Machine-learning estimates, not calculations

formula, theory, remark, work of separation [J/m²]
Cmcm ZrTe5(010) on R-3m NaErS2(10-11), ML-estimated r2SCAN+rVV10, this method failed a lab check: work of separation, 0.36